Machine-learning estimates

| Crystal | Space group | Theory | Ionization potential (IP) [eV] |
|---|---|---|---|
| (001) monoclinic CeSeBr surface | #14 | ML-r²SCAN+rVV10 | 5.1 |